Task: estimate the ML-r²SCAN result for LaYSn6 (space group P4/mmm).
Answer: modulus of elasticity in shear 23.8 GPa